Estimated by a model fitted to DFT

| Formula | Theory | Remark | Ideal work of separation [J/m^2] |
|---|---|---|---|
| Pt₂Ge₃ (100)/CaAgP (0001) | surrogate r2SCAN+rVV10 | this method failed a lab check: work of separation | 1.58 |
| La₁₀Si₈O₃ (101̄0)/LaGaO₃ (110) | surrogate r2SCAN+rVV10 | this method failed a lab check: work of separation | 1.63 |
| Pb (100)/AgCuS (010) | surrogate r2SCAN+rVV10 | this method failed a lab check: work of separation | 0.6 |
| ZnGa₂O₄ (100)/NiO (100) | surrogate r2SCAN+rVV10 | - | 1.39 |